Mg2Pd2CaF14 in P-1 was studied in ML-r2SCAN, where its predicted band gap equals 2.4 eV. CaMg3Rh2 in P6/mmm was studied in ML-r2SCAN, where its predicted band gap equals 0.0 eV.